According to ML-r2SCAN+rVV10 with HSE06 band edges, CuZn(110) deposited on ScPO4(100) has an n-type Schottky barrier height of 2.0 eV. At the ML-r²SCAN level, non-crystalline Si10.9P8.6Hf6.9B6.6O67 (remark: a learned potential made the glass) shows a static dielectric constant ε0 of 5.6. According to ML-r²SCAN, TaV2W2 [#166] has a plasma frequency of 5.4 eV. At the ML-HSE06 level, BrMnS2Sb [#62] shows an electronic contribution to the dielectric constant of 7.4. According to ML-r2SCAN+rVV10 with HSE06 band edges, GdNbO4(110) covered by AcBr3(10-10) (remark: 4f levels left out) has an Ev(AcBr3) - Ev(GdNbO4) of 0.0 eV. At the ML-r2SCAN+rVV10 level, non-crystalline Si0.789C0.211:H (29 at.% H, density 1.970 g/cm³) (remark: a learned potential made the glass) shows a ΔE_form of 0.2 eV atom⁻¹. According to ML-r²SCAN, the V(Sr)^{0} defect in CaHf2O6Sr [#63] (Sr-rich) has an E_f of 9.6 eV. At the ML-r2SCAN+rVV10 with HSE06 band edges level, the In(Cd) defect in Cd3HgSe4 [#31] (in the growth that favours it most) (remark: further charges may be stable) shows a formation energy ΔEf with the Fermi level at the center of the bandgap of -0.3 eV. At the ML-r2SCAN+rVV10 with HSE06 band edges level, I4/mmm NbPd3(112) on F-43m BeS(110) (remark: this method failed a lab check) shows an n-type Schottky barrier height of 1.6 eV. At the ML-HSE06 level, non-crystalline Al16.9Si9.4Y9Ti2.3O62.3 (remark: a learned potential made the glass) shows a predicted bandgap with tail states of 4.8 eV. At the ML-r2SCAN with HSE06 band edges level, interstitial H in Sn7GeO16 [Immm] (remark: further charges may be stable) shows an ε(1+/0) − Ev of 2.8 eV. According to ML-r²SCAN, ErTl2(100) surface [#140] has a DFT-r2SCAN CO adsorption energy of -1.6 eV. At the ML-HSE06 level, the F(O) defect in InLaO3 [#62] (remark: further charges may be stable) shows an ε(1+/0) − Ev of 4.3 eV. At the ML-r2SCAN+rVV10 level, the (01-15) surface of CaSb2Te4 [R-3m] shows an ionisation energy of 4.8 eV. According to ML-r²SCAN, LuTc on an a-Al2O3 substrate (remark: a learned potential made the glass; this method failed a lab check) has an effective work function of 3.4 eV. At the ML-r²SCAN level, the V(N)^{0} defect in H8KN4Yb [#15] (N-rich) shows an E_f of 0.6 eV.